1. HoPt (space group No. 221): ML-r2SCAN, from the Fermi surface average plasma frequency ωp 7.22 eV
2. Te4O9 (space group No. 148): ML-r²SCAN r2SCAN electronic dielectric constant 4.66